All values below are estimates from a machine-learned model of what the named method would give, not calculations or measurements. Some random noise has been added.

The pair stabilization energy (energy saved by combining two neutral defects into a neutral complex) obtained with estimated HSE06 for interstitial Pt and the N interstitial in adjacent positions in the Si lattice is 2.1 eV.
For interstitial Ni immediately neighbouring Cu on the Ge sublattice in SiGe, the defect-pair binding energy (all species neutral, positive for attraction) expected from estimated HSE06 is 1.7 eV.
The estimated HSE06 number for the stepwise interstitial binding energy of the defect in silicon made by adding one Sc atom in an interstitial position to the Sb4V cluster (remark: all defects neutral) is 1.4 eV.
The table lists the estimated HSE06 pair stabilization energy (energy saved by combining two neutral defects into a neutral complex) for N on the Ge sublattice paired with Bi occupying one Ge site at nearest-neighbour distance in germanium as 1.5 eV.
